Every entry in this file is a machine-learned estimate of what the listed functional would return, not a calculated or measured result. Some random noise has been added.

Turning to Tl(0001) in contact with rock salt-type ZrC(001) across an interface containing F at 13.2 atoms per nm² (remark: not checked against measurements), the surrogate r2SCAN relaxed work of separation (impurity left on the energetically preferred surface) amounts to 1.1 J/m².
Next is Sn at a site normally held by Si at the plane of contact between Ir and SiGe(110) (remark: an idealized interface), where surrogate r2SCAN puts the segregation energy (final minus initial energy as the dopant leaves the semiconductor interior for the best interface site) at about -0.2 eV.
Surrogate r2SCAN predicts the segregation energy (best interface site versus semiconductor bulk, negative values favour pile-up) for one Cr atom in an interstitial position at the plane of contact between Tl and SiGe(110) (remark: an idealized interface) to be -0.82 eV.
Our surrogate HSE06 estimate of the pair stabilization energy (energy saved by combining two neutral defects into a neutral complex) for the F interstitial and interstitial O side by side in hafnon, HfSiO4 is about 0.9 eV.
With the surrogate HSE06 functional, the neutral-pair binding energy for a complex of Te at a site normally held by Se and substitutional As on the Se site at nearest-neighbour separation in monolayer MoSe2 works out to 0.9 eV.
In surrogate r2SCAN, the work of separation (relaxed separated slabs minus the joined interface, per unit area, with the impurity on its preferred side) associated with Cd(0001) deposited over H at a dose of 6.1e14 cm^-2 on litharge-type SnO(001) (remark: not checked against measurements) is 0.0 J/m².
System: the interface between Pt(001) and WO3(010) (monoclinic tungsten trioxide structure) containing a sheet density of 5.4e14 F atoms per cm² (remark: this method failed a lab check: a work of adhesion's change between two substrates); functional: surrogate r2SCAN+rVV10; relaxed adhesion energy (work per area to split the interface, minimized over which surface keeps the impurity): 1.1 J/m².
For an interstitial Nb atom at the Si(001) face beneath a layer of amorphous Zr0.9Al0.1O1.95 (remark: an idealized interface; a learned potential made the glass), the segregation energy (minimum dopant energy over interface sites minus its energy within the semiconductor) expected from surrogate r2SCAN is -0.2 eV.
This section concerns a single Ga atom replacing Si at the interface that SiGe(001) forms with Hf5Ga3 (remark: an idealized interface), whose dopant segregation energy in surrogate r2SCAN is -0.6 eV.
Here the pair binding strength (energy by which the neutral pair lies below its separate neutral constituents) for the As-on-O substitution directly beside H at a site normally held by O in rutile GeO2 is given by surrogate HSE06 as about 0.4 eV.
Note that the surrogate r2SCAN separation energy per unit area (after relaxation, impurity kept on the side that minimizes the energy) for an overlayer of Cu(001) on rutile-type RuO2(100) with 12.0 S atoms per square nanometre at the buried interface (remark: not checked against measurements) is 0.5 J/m².
